Surrogate-model predictions

Compound  Method  Remark  Work of separation [J/m²]
In(001) (I4/mmm) on NbN(10-12) (P-6m2)  ML-estimated r2SCAN+rVV10  -  2.6
Pm-3m YZn(111) on R-3c Ga2O3(0001)  ML-estimated r2SCAN+rVV10  this method failed a lab check: work of separation  3.7